In place of calculations or measurements, all entries below give a machine-learned model's estimate of what the named method would yield. Some random noise has been added.

In the case of the 1NN complex of the Na-on-Si substitution with an extra Ag atom between lattice sites in Si (remark: all defects neutral), the pair binding energy from estimated HSE06 is about 2.7 eV.
The estimated HSE06 result for the complex binding energy (sum of the two neutral formation energies minus that of the neutral pair) of Cr occupying one Ga site and N at a site normally held by Sb side by side in zinc-blende GaSb is 1.4 eV.
Using estimated HSE06, we find that the neutral-pair binding energy (positive when the pair is more stable than its separate neutral parts) for SiGe containing substitutional Sc on the Ge site and one Al atom in an interstitial position as nearest neighbours is 3.4 eV.
Estimated HSE06 | the nearest-neighbour configuration of the Cr_Mo substitutional defect and C substituting for Se in monolayer MoSe2 | defect binding energy (pair and separate parts all uncharged, positive means bound) | 1.1 eV
The work of adhesion (energy per area to part the interface into relaxed surfaces, leaving the impurity where the energy is lower) for the interface between Sn(100) and ruthenium diboride-type OsB2(210) containing 8.4e14 O atoms per square centimetre (remark: not checked against measurements), according to estimated r2SCAN, is 1.56 J/m².
This section concerns an interstitial Ti atom attached to the PV complex in germanium, whose incremental binding energy (separate cluster and interstitial minus the combined complex, all neutral) in estimated HSE06 is about 3.57 eV.
Note on zinc-blende AlAs with interstitial W sitting right next to substitutional Cr on the Al site: neutral binding energy (referenced to the two isolated neutral defects, positive if pairing is favoured) with estimated HSE06 is 1.6 eV.
Entry for an interstitial Na atom trapped by a vacant site bordered by one Te in substitutional positions in Ge (Fd-3m) (remark: all defects neutral): estimated HSE06 interstitial-to-cluster binding energy = about 1.3 eV.
With the estimated HSE06 functional, the pair binding energy for Be on the Ge sublattice as a nearest neighbour of As occupying one Ge site in SiGe (remark: all defects neutral) works out to 1.4 eV.
Here the work of separation (relaxed separated slabs minus the joined interface, per unit area, with the impurity on its preferred side) for ZnWO4(010) (wolframite structure) covered first with an amount of F equivalent to 0.95 ML and then with Pd(111) (remark: this method failed a lab check: a work of adhesion's change between two substrates) is given by estimated r2SCAN+rVV10 as 0.5 J/m2.
Entry for the Zn(0001)/MoSi2(110) (molybdenum disilicide structure) interface after the addition of H at 2.8 atoms per nm² (remark: not checked against measurements): estimated r2SCAN work of separation (relaxed separated slabs minus the joined interface, per unit area, with the impurity on its preferred side) = about 1.52 J/m².
Evaluating the binding energy for substitutional Zr on the Si site adjacent to an interstitial F atom in Si (Fd-3m) (remark: all defects neutral) with estimated HSE06 gives 1.5 eV.
The estimated r2SCAN relaxed interfacial work of separation for Ba(110) in contact with calcium hexaboride-type LaB6(111) across an interface containing N at a dose of 6.7e14 cm^-2 (remark: not checked against measurements) is 2.0 J/m2.
Question: For In on a host lattice site at the plane of contact between WSi2 and SiGe(110) (remark: an idealized interface), what is the interface segregation energy (lowest-energy interface site minus semiconductor bulk site) in estimated r2SCAN? Answer: about -0.5 eV.
